Machine-learning estimates, not calculations

| Compound | Theory | Remark | Work of separation [J/m2] |
|---|---|---|---|
| Co₂AlSi₂ (0001)/YSi (111) stack | ML-predicted r2SCAN+rVV10 | - | 2.6 |
| Rh₂P (111)/YSi (111) stack | ML-predicted r2SCAN+rVV10 | - | 2.86 |
| Pnma SrRuO3(100) on Fm-3m TaN(100) | ML-predicted r2SCAN+rVV10 | - | 2.5 |
| Pnma NiSi(111) on Fm-3m LaP(100) | ML-predicted r2SCAN+rVV10 | this method failed a lab check: work of separation | 2.05 |
| RuP₂ (010)/CsCuO (110) stack | ML-predicted r2SCAN+rVV10 | - | 0.48 |
| Cr₃C₂ (001)/AlAs (110) stack | ML-predicted r2SCAN+rVV10 | this method failed a lab check: work of separation | 2.92 |
| Fm-3m NiSi2(111) on I41/amd HfSiO4(101) | ML-predicted r2SCAN+rVV10 | this method failed a lab check: work of separation | 1.02 |
| AlTi₄N₃ (0001)/KErS₂ (0001) stack | ML-predicted r2SCAN+rVV10 | this method failed a lab check: work of separation | 0.44 |
| SrHg (110)/GeSe (001) stack | ML-predicted r2SCAN+rVV10 | this method failed a lab check: work of separation | 1.2 |
| P-62m Pd2Ge(10-10) on P63/mmc Sr(10-11) | ML-predicted r2SCAN+rVV10 | - | 2.21 |
| TiAl (110)/Sr₂Ru₃O₁₀ (101̄) stack | ML-predicted r2SCAN+rVV10 | - | 5.51 |
| HgIn (112̄0)/WC (101̄0) stack | ML-predicted r2SCAN+rVV10 | - | 1.66 |
| NbSb₂ (101̄)/Ag (100) stack | ML-predicted r2SCAN+rVV10 | - | 1.38 |
| P4/nmm BaHBr(001) on Pmn21 AgCu2PS4(110) | ML-predicted r2SCAN+rVV10 | - | 0.22 |
| VNi₃ (112)/CdF₂ (111) stack | ML-predicted r2SCAN+rVV10 | this method failed a lab check: work of separation | 1.32 |
| Fm-3m YSb(100) on P42/mnm TiO2(110) | ML-predicted r2SCAN+rVV10 | this method failed a lab check: work of separation | 0.99 |
| CrB (111)/MgGeP₂ (110) stack | ML-predicted r2SCAN+rVV10 | this method failed a lab check: work of separation | 2.06 |
| Im-3m Mo(100) on Pnma TiB(001) | ML-predicted r2SCAN+rVV10 | - | 7.09 |
| I4/mcm Co2B(101) on Pnma TiSi(001) | ML-predicted r2SCAN+rVV10 | - | 3.52 |
| Hf₃AlN (010)/ZrGe (110) stack | ML-predicted r2SCAN+rVV10 | - | 3.07 |
| Pm-3m PrMg(100) on P213 RuGe(100) | ML-predicted r2SCAN+rVV10 | this method failed a lab check: work of separation | 3.25 |
| InGaP₂ (100) [zincblende (110)]/PbF₂ (110) stack | ML-predicted r2SCAN+rVV10 | - | 0.95 |
| CsCuO (100)/AgYTe₂ (001) stack | ML-predicted r2SCAN+rVV10 | - | 0.65 |
| ZrPtGe (101)/tetragonal MoO₂ (100) stack | ML-predicted r2SCAN+rVV10 | - | 2.26 |
| Li₂Te (111)/GaGeTe (0001) stack | ML-predicted r2SCAN+rVV10 | - | 0.22 |
| TiAl (001)/CrB₄ (001) stack | ML-predicted r2SCAN+rVV10 | - | 5.37 |
| P6/mmm NbB2(0001) on Pm-3m AuZn(110) | ML-predicted r2SCAN+rVV10 | - | 3.86 |
| P42/n Zr3Si(100) on R-3c LaCuO3(01-12) | ML-predicted r2SCAN+rVV10 | - | 7.97 |
| R-3m B6As(10-11) on P-3m1 ZrS2(0001) | ML-predicted r2SCAN+rVV10 | - | 1.08 |
| CoGe (001)/cubic CsPbBr₃ (100) stack | ML-predicted r2SCAN+rVV10 | this method failed a lab check: work of separation | 1.23 |
| cubic TaN (100)/Cu₂CdGeTe₄ (001) stack | ML-predicted r2SCAN+rVV10 | this method failed a lab check: work of separation | 1.14 |
| Mo₃Si (100)/Ag (111) stack | ML-predicted r2SCAN+rVV10 | - | 2.58 |